These calculated values have been blurred a little, so none is exact.

For reference, the approximate PBE0 (-2/0) transition level above the valence band for Ca on Hf's site next to Sn on Hf's site in monoclinic HfO2 (P21/c) (remark: the host may rearrange around Ca_Hf–Sn_Hf(0)) is 1.38 eV.
The (0/+2) transition level above the valence band obtained with approximate DFT (r2SCAN) for the Ge_Ga-Zr_Ga complex in beta-gallium oxide (C2/m) (remark: at or just beyond a band edge in HSE06) is 3.04 eV.
Within approximate hybrid DFT (HSE06), the (+2/+3) triple donor level above the valence band for C on O's site next to Si on Hf's site in monoclinic HfO2 (P21/c) comes to about 2.2 eV.
Question: For the B_C-Si_C complex in 4H-silicon carbide (remark: at or just beyond a band edge in HSE06), what is the (+1/+2) double donor level above the valence band in approximate DFT (r2SCAN)? Answer: about 0.2 eV.
